- TlAcTe2 (R-3m): ML-r²SCAN+rVV10 shifted to the HSE06 gap direct optical absorption coefficient α at λ = 589 nm 0 per μm
- LiPrSi (#189): ML-DFT (r2SCAN) best-axis ρλ 307 ×10⁻¹⁶ Ω m²